Approximate values from a learned model for real and hypothetical materials:

Task: estimate the ML-r2SCAN+rVV10 result for Pb2O3 in Cmcm.
Answer: enthalpy of formation -1.13 eV/atom